Q: What does ML-r2SCAN give for CoIr₆Al₅ (space group #65)?
A: The formation energy per atom is -0.85 eV/atom.

Task: estimate the ML-r2SCAN result for Ti₂Nb₁₅B₄Sb₂H (space group #140).
Answer: formation energy per atom -0.42 eV/atom

Q: What does ML-r2SCAN give for LiErLuAlFeSi (space group #186)?
A: The formation energy per atom is -0.40 eV/atom.

Task: estimate the ML-r2SCAN result for CaErSiCl2O9 (space group P-1).
Answer: formation energy per atom -1.88 eV/atom

Q: What does ML-r2SCAN give for ZnScO2 (space group Ibam)?
A: The formation energy per atom is -2.66 eV/atom.

Q: What does ML-r2SCAN give for Be₁₂Sb₄O₂₁ (space group #1)?
A: The formation energy per atom is -2.42 eV/atom.

Q: What does ML-r2SCAN give for YGa₂Al (space group #62)?
A: The formation energy per atom is -0.57 eV/atom.

Q: What does ML-r2SCAN give for Y₁₀Ge₃Pb₃O₂ (space group #65)?
A: The formation energy per atom is -1.34 eV/atom.

Task: estimate the ML-r2SCAN result for CaPdAs₂ (space group #129).
Answer: formation energy per atom -0.78 eV/atom

Q: What does ML-r2SCAN+rVV10 give for S8Ge23TcTe32 (space group P-1)?
A: The formation energy per atom is -0.08 eV/atom.

Task: estimate the ML-r2SCAN result for LaPdGe (space group #129).
Answer: formation energy per atom -0.94 eV/atom

Task: estimate the ML-HSE06 result for Li₁₁NbMo₆O₂₄ (space group #1).
Answer: formation energy per atom -2.14 eV/atom

Task: estimate the ML-r2SCAN result for MgGa₄GeP₆ (space group #21).
Answer: formation energy per atom -0.45 eV/atom

Q: What does ML-r2SCAN give for CuAg₅ (space group #61)?
A: The formation energy per atom is 0.05 eV/atom.

Task: estimate the ML-r2SCAN result for MgMnSc₄S₈ (space group #160).
Answer: formation energy per atom -1.94 eV/atom

Q: What does ML-r2SCAN give for Li₃LaYH₃O₆ (space group #13)?
A: The formation energy per atom is -2.35 eV/atom.

Q: What does ML-r2SCAN give for Y3Rh3InSn2 (space group Amm2)?
A: The formation energy per atom is -0.90 eV/atom.

Q: What does ML-r2SCAN give for Ti₄Pt₂Pb₅ (space group #10)?
A: The formation energy per atom is -0.37 eV/atom.

Task: estimate the ML-r2SCAN+rVV10 result for NiAlTe (space group #12).
Answer: formation energy per atom -0.42 eV/atom

Task: estimate the ML-r2SCAN result for ScMnRuAl (space group #216).
Answer: formation energy per atom -0.52 eV/atom

Q: What does ML-r2SCAN give for AgScSrSe₃ (space group #21)?
A: The formation energy per atom is -1.60 eV/atom.

Q: What does ML-r2SCAN give for GaCu3SnPt4 (space group Pma2)?
A: The formation energy per atom is -0.35 eV/atom.

Q: What does ML-r2SCAN+rVV10 give for Nd₃IrTe₂ (space group #11)?
A: The formation energy per atom is -1.38 eV/atom.

Q: What does ML-r2SCAN give for Hf₅Tl₂C₃ (space group #166)?
A: The formation energy per atom is -0.82 eV/atom.